Output of a DFT surrogate for possibly hypothetical materials (not calculations):

formula, theory, remark, electron barrier [eV]
P21/m Pt6Si5(001)/Cmc21 Si2N2O(110) Schottky contact, ML-r²SCAN+rVV10 with HSE06 band edges, this method failed a lab check, 4.04
P4/mmm MnGa(001)/P-3m1 MgCl2(0001) Schottky contact, ML-r²SCAN+rVV10 with HSE06 band edges, this method failed a lab check, 1.50
Pmmn CuTe(001) on Pnnm Bi2O2S(021), ML-r²SCAN+rVV10 with HSE06 band edges, this method failed a lab check, 0.53
P63/mmc Cr2AlC(10-10)/P-3m1 SrMg2As2(0001) Schottky contact, ML-r²SCAN+rVV10 with HSE06 band edges, this method failed a lab check, 0.85
Immm Nb3B4(001)/F-43m InSb(110) Schottky contact, ML-r²SCAN+rVV10 with HSE06 band edges, this method failed a lab check, -0.12
Fd-3m LaPt2(111)/R-3m Bi2Te2Se(0001) Schottky contact, ML-r²SCAN+rVV10 with HSE06 band edges, this method failed a lab check, -0.62
P63/mmc Mo2GaC(0001) on P63mc CuI(0001)A, ML-r²SCAN+rVV10 with HSE06 band edges, this method failed a lab check, 1.60
I4/mmm Pt2Si(112)/R-3 MgPdF6(01-12) Schottky contact, ML-r²SCAN+rVV10 with HSE06 band edges, this method failed a lab check, 0.91
P63/mmc Mg(0001)/R3m KNO3(11-20) Schottky contact, ML-r²SCAN+rVV10 with HSE06 band edges, this method failed a lab check, 0.75
R-3m Pt2Te3(0001)/R3m NbSb2(0001) Schottky contact, ML-r²SCAN+rVV10 with HSE06 band edges, this method failed a lab check, 0.39
P21/m MoTe2(001)/Pnma SrZnO2(001) Schottky contact, ML-r²SCAN+rVV10 with HSE06 band edges, this method failed a lab check, 1.94
Pm-3m TiRu(110)/P2/c YTaO4(010) Schottky contact, ML-r²SCAN+rVV10 with HSE06 band edges, this method failed a lab check, 0.99
P63/mmc Ho(0001)/R-3m GaGeTe(0001) Schottky contact, ML-r²SCAN+rVV10 with HSE06 band edges, this method failed a lab check; 4f levels left out, 0.59
Pm-3n Mo3Ge(100) on Pnma LaGaO3(110), ML-r²SCAN+rVV10 with HSE06 band edges, this method failed a lab check, 1.87
P63/mmc Nb2AlC(0001) on Pca21 CoAsS(010), ML-r²SCAN+rVV10 with HSE06 band edges, this method failed a lab check, 0.71
"P-6m2 MoP(0001)/Cmc21 Si2N2O(110) Schottky contact, fit 2", ML-r²SCAN+rVV10 with HSE06 band edges, this method failed a lab check, 3.68
Pm-3m CoGa(110)/C2/m GaTe(20-1) Schottky contact, ML-r²SCAN+rVV10 with HSE06 band edges, this method failed a lab check, 0.77
I41md NbAs(001) on Fd-3m Lu2Ti2O7(100), ML-r²SCAN+rVV10 with HSE06 band edges, this method failed a lab check, 0.59
Fm-3m NdSb(100)/P21/c NdS2(100) Schottky contact, ML-r²SCAN+rVV10 with HSE06 band edges, this method failed a lab check; 4f levels left out, -0.24
P42/mnm Ti2N(111) on F-43m AgCl(111)A, ML-r²SCAN+rVV10 with HSE06 band edges, this method failed a lab check, 0.21
P63/mmc Ta2GaC(0001) on R3m GeTe(11-20), ML-r²SCAN+rVV10 with HSE06 band edges, this method failed a lab check, 0.37
Pm-3m MgPd(110)/Pn-3m Cu2O(110) Schottky contact, ML-r²SCAN+rVV10 with HSE06 band edges, this method failed a lab check, 0.69
P-3m1 PdTe2(0001) on Fddd Sc2Te3(001), ML-r²SCAN+rVV10 with HSE06 band edges, this method failed a lab check, 0.38
P4/mbm Ta3B2(100)/P-3m1 BaMg2P2(0001) Schottky contact, ML-r²SCAN+rVV10 with HSE06 band edges, this method failed a lab check, 0.14
Pnma PtSi(101)/F-43m GaP(110) Schottky contact, ML-r²SCAN+rVV10 with HSE06 band edges, this method failed a lab check, 1.34
P4/mmm FePt(001) on Fm-3m Rb2Te(111), ML-r²SCAN+rVV10 with HSE06 band edges, this method failed a lab check, 0.90
Pm-3m ScAl3(100) on R-3c Al2O3(01-12), ML-r²SCAN+rVV10 with HSE06 band edges, this method failed a lab check, 3.24
I-43d Y2C3(100)/I222 Ag2BaSnS4(010) Schottky contact, ML-r²SCAN+rVV10 with HSE06 band edges, this method failed a lab check, 0.48
Fm-3m Cu(111)/R-3m Ca2PI(0001) Schottky contact, ML-r²SCAN+rVV10 with HSE06 band edges, this method failed a lab check, 1.01
P42/mnm IrO2(101)/P-4m2 InGaP2(001) [zincblende (100)] Schottky contact, ML-r²SCAN+rVV10 with HSE06 band edges, this method failed a lab check, 1.17
Fm-3m Au(111)/Fm-3m HoN(100) Schottky contact, ML-r²SCAN+rVV10 with HSE06 band edges, this method failed a lab check; 4f levels left out, 0.12
Fm-3m Co2FeGa(111)/I-42d CaGeN2(110) Schottky contact, ML-r²SCAN+rVV10 with HSE06 band edges, this method failed a lab check, 2.11